Neural-network predictions.

Calculations on P-3m1 Sm2O2S(0001) on I4/mmm Ba4Sb2O(001) with ML-r2SCAN+rVV10 (remark: this method failed a lab check) yield an interfacial work of separation of 0.57 J/m2. With ML-r2SCAN+rVV10, we obtain for a cubic CsF (110)/rhombohedral AgScO₂ (011̄2) junction (remark: this method failed a lab check) an interfacial work of separation of 0.64 J/m2.